{"compound": "C₂₁H₁₆AsOP", "space_group": "P1̄", "method": "ML-r2SCAN+rVV10", "mean electron effective mass [m_e]": 6.0}
{"compound": "Cs2YPuS4", "space_group": "P2/m", "method": "ML-r2SCAN+rVV10", "mean electron effective mass [m_e]": 8.7}
{"compound": "TcTa₃ThY₁₁O₂₈", "space_group": "P2", "method": "ML-r²SCAN", "mean electron effective mass [m_e]": 16.6}
{"compound": "K4U4Cu3AgN12", "space_group": "Pnna", "method": "ML-r2SCAN+rVV10", "mean electron effective mass [m_e]": 4.2}
{"compound": "CdNH₂I", "space_group": "Pmma", "method": "ML-r2SCAN+rVV10", "mean electron effective mass [m_e]": 0.29}
{"compound": "C14H6N4O7", "space_group": "P21", "method": "ML-r2SCAN+rVV10", "mean electron effective mass [m_e]": 8.3}
{"compound": "ScEuGe₂O₇", "space_group": "C2", "method": "ML-r²SCAN", "mean electron effective mass [m_e]": 21.5}
{"compound": "C₁₅H₁₀As₂S", "space_group": "P1̄", "method": "ML-r2SCAN+rVV10", "mean electron effective mass [m_e]": 4.0}
{"compound": "DyAs2O4", "space_group": "C2/c", "method": "ML-r²SCAN", "mean electron effective mass [m_e]": 1.75}
{"compound": "MgGa2GeN4", "space_group": "I-42m", "method": "ML-r2SCAN, without spin-orbit coupling, over all directions", "mean electron effective mass [m_e]": 0.223}
{"compound": "FeMnBiSrO₅", "space_group": "P4/nmm", "method": "ML-r²SCAN", "mean electron effective mass [m_e]": 1.35}
{"compound": "NpMgCl₆", "space_group": "R3̄", "method": "ML-r2SCAN+rVV10", "mean electron effective mass [m_e]": 16.1}
{"compound": "AgCuBr4", "space_group": "C2/c", "method": "ML-r2SCAN+rVV10", "mean electron effective mass [m_e]": 1.15}
{"compound": "C₅H₇PdO₂", "space_group": "P2₁/c", "method": "ML-r2SCAN+rVV10", "mean electron effective mass [m_e]": 6.3}
{"compound": "TeAs₄SO₁₆", "space_group": "C2/m", "method": "ML-r2SCAN+rVV10", "mean electron effective mass [m_e]": 0.54}
{"compound": "C3H5ZnOP2", "space_group": "Pnma", "method": "ML-r2SCAN+rVV10", "mean electron effective mass [m_e]": 1.80}
{"compound": "C12H9Br2NO2S", "space_group": "P-1", "method": "ML-r2SCAN+rVV10", "mean electron effective mass [m_e]": 6.5}
{"compound": "PdMg₁₅S₁₆", "space_group": "Im3̄m", "method": "ML-r2SCAN+rVV10", "mean electron effective mass [m_e]": 4.0}
{"compound": "KEuO2", "space_group": "P4122", "method": "ML-r²SCAN", "mean electron effective mass [m_e]": 14.5}
{"compound": "LiZnInSe3", "space_group": "Cm", "method": "ML-r2SCAN+rVV10", "mean electron effective mass [m_e]": 0.188}
{"compound": "Rb2HNbS4", "space_group": "Fddd", "method": "ML-r2SCAN+rVV10", "mean electron effective mass [m_e]": 2.00}
{"compound": "Ag₃Fe₄Na₆S₁₀", "space_group": "R3", "method": "ML-r²SCAN", "mean electron effective mass [m_e]": 12.9}
{"compound": "TiCa₄N₄", "space_group": "C2/m", "method": "ML-r²SCAN", "mean electron effective mass [m_e]": 0.57}
{"compound": "KZr₂AlGe₃Pb₂O₁₄", "space_group": "P1̄", "method": "ML-r²SCAN", "mean electron effective mass [m_e]": 0.96}
{"compound": "Tl₆Na₂Rb₃KBr₁₂", "space_group": "P4̄2₁m", "method": "ML-r2SCAN+rVV10", "mean electron effective mass [m_e]": 0.57}
{"compound": "InSb₃S₆", "space_group": "R3m", "method": "ML-r2SCAN+rVV10, without spin-orbit coupling, over all directions", "mean electron effective mass [m_e]": 0.35}
{"compound": "VTl₃S₄", "space_group": "I4̄3m", "method": "ML-r2SCAN+rVV10", "mean electron effective mass [m_e]": 2.10}
{"compound": "GaKP₂O₇", "space_group": "P2₁/c", "method": "ML-r²SCAN", "mean electron effective mass [m_e]": 0.52}
{"compound": "B₂O₂S", "space_group": "P1̄", "method": "ML-r2SCAN+rVV10", "mean electron effective mass [m_e]": 1.17}
{"compound": "KLiUBr6", "space_group": "P-31c", "method": "ML-r2SCAN+U+rVV10", "mean electron effective mass [m_e]": 38}
{"compound": "Ca25NiS24", "space_group": "Immm", "method": "ML-r²SCAN", "mean electron effective mass [m_e]": 5.3}
{"compound": "Rb2TcBr5I", "space_group": "I4mm", "method": "ML-r2SCAN+rVV10", "mean electron effective mass [m_e]": 1.92}